Surrogate-model predictions

compound & method & remark & result \\
\hline
Cr(110)–Si-terminated W5Si3(110) interface & ML-r²SCAN+rVV10 & this method has passed no lab check, and failed one on pairs that react & interfacial cleavage energy 3.6 J m-2 \\
SrSe(100)/ScNiSb(100) & ML-r²SCAN+rVV10 & - & work of separation (WoS) 1.4 J m-2 \\
Cu(111)/TaO2(110) & ML-r²SCAN+rVV10 & - & work of separation (WoS) 1.5 J m-2 \\
AlTi4N3(0001)/HoRh(111) & ML-r²SCAN+rVV10 & - & work of separation (WoS) 4 J m-2 \\
TiB2(10-11)/Ru(0001) & ML-r²SCAN+rVV10 & - & work of separation (WoS) 4.6 J m-2 \\
Hf5Si3(10-10)/BeTe(100) & ML-r²SCAN+rVV10 & this method failed a lab check: work of separation & work of separation (WoS) 2.3 J m-2 \\
As(0001)/WC(10-11) & ML-r²SCAN+rVV10 & - & work of separation (WoS) 2.2 J m-2 \\
GeS2(001)/Na2O(111) & ML-r²SCAN+rVV10 & - & work of separation (WoS) 0.4 J m-2 \\
Ag(001)–Nb2C(01−11) interface & ML-r²SCAN+rVV10 & this method has passed no lab check, and failed one on pairs that react & interfacial cleavage energy 2.4 J m-2 \\
Sn(100)–LaB6(111) interface & ML-r²SCAN+rVV10 & this method has passed no lab check, and failed one on pairs that react & interfacial cleavage energy 0.9 J m-2 \\
TaB(001)/MoSe2(0001) & ML-r²SCAN+rVV10 & this method failed a lab check: work of separation & work of separation (WoS) 1 J m-2 \\
hexagonal NbN(10-12)/SrAg5(0001) & ML-r²SCAN+rVV10 & - & work of separation (WoS) 2.3 J m-2 \\
V(110) on Pd2Si(11−21) (Fe2P structure) & ML-r²SCAN+rVV10 & this method has passed no lab check, and failed one on pairs that react & interfacial cleavage energy 4.3 J m-2 \\
Er(0001)/Nb(111) & ML-r²SCAN+rVV10 & - & work of separation (WoS) 3.2 J m-2 \\
P4/mmm MnPt(110) on P63/mmc SrIn2P2(10-10) & ML-r²SCAN+rVV10 & this method failed a lab check: work of separation & work of separation (WoS) 1.8 J m-2 \\
cubic ZnS(111)B/cubic C(111) & ML-r²SCAN+rVV10 & - & work of separation (WoS) 2.4 J m-2 \\
Ce(111) on Ta-ended TaB2(0001) (aluminium diboride structure) & ML-r²SCAN+rVV10 & this method has passed no lab check, and failed one on pairs that react & interfacial cleavage energy 3.6 J m-2 \\
P63/mmc Hf(0001) on P63/mmc LaSeF(10-12) & ML-r²SCAN+rVV10 & this method failed a lab check: work of separation & work of separation (WoS) 1.9 J m-2 \\
PdSb2(100)/cubic SrZrO3(100) & ML-r²SCAN+rVV10 & this method failed a lab check: work of separation & work of separation (WoS) 0.7 J m-2 \\
BaPd(010)/LaRu2(110) & ML-r²SCAN+rVV10 & - & work of separation (WoS) 1.7 J m-2 \\
TmIn3(111)/TaN(10-11) (P-6m2) & ML-r²SCAN+rVV10 & - & work of separation (WoS) 3.1 J m-2 \\
Tb(10-11)/Rb2O(111) & ML-r²SCAN+rVV10 & this method failed a lab check: work of separation & work of separation (WoS) 0.9 J m-2 \\
CoSi2(110)/Mg2Si(110) & ML-r²SCAN+rVV10 & this method failed a lab check: work of separation & work of separation (WoS) 2.2 J m-2 \\
InGaAs2(001) [zincblende (100)]/Rb2HgO2(001) & ML-r²SCAN+rVV10 & - & work of separation (WoS) 0.6 J m-2 \\